Within ML-r2SCAN+rVV10, the (10-14) surface of Pr3NdAg4Se8 (space group R-3m) (remark: 4f levels left out) is found to have an ionization energy of 4.9 eV.

crystalline W3Ta/a-Al2O3 was studied in ML-r2SCAN (remark: a learned potential made the glass), where its unrelaxed work of separation equals 2.8 J/m².